Estimates for ideal, clean interfaces

With ML-estimated r2SCAN+rVV10, we obtain for I4/mmm TiAl3(101) on P6/mmm CoSn(20-21) an ideal work of separation of 2.96 J/m².